Li3 Pb2 S6 U1 in C2/m, monoclinic, (31-1)-oriented surface by ML-DFT-r2SCAN => ionization potential 5.2 eV
N6 Ra5 Si2 in P2_12_12_1, orthorhombic, (011)-oriented surface by ML-DFT-r2SCAN => ionization potential 1.7 eV
As1 S3 Sb1 in P2_1/c, monoclinic, (010)-oriented surface by ML-r²SCAN+rVV10 => ionization potential 5.9 eV
S1 Se1 Sn2 in P2_1/m, monoclinic, (10-2)-oriented surface by ML-r²SCAN+rVV10 => ionization potential 4.7 eV
B2 S4 Zn1 in P-42m, tetragonal, (001)-oriented surface by ML-DFT-PBEsol => ionization potential 5.7 eV
La3Ge2S3Br4F3 in P-1, (20-1) surface by ML-DFT-r2SCAN => ionization potential 6.0 eV
Br6 Ca3 Cl8 Na1 Sb1 Sn2 in P2_13, cubic, (210)-oriented surface by ML-r²SCAN+rVV10 => ionization potential 6.2 eV
Al1 C1 O1 Tb1 in P6_3mc, hexagonal, (10-10)-oriented surface by ML-DFT-r2SCAN (remark: 4f levels left out) => ionization potential 3.8 eV